Estimated by a model fitted to DFT

Q: What does estimated r2SCAN+rVV10 give for orthorhombic LaYO3 (100) with an orthorhombic Zr3AlN (001) overlayer (remark: this method failed a lab check: work of separation)?
A: The separation work is 1.92 J/m^2.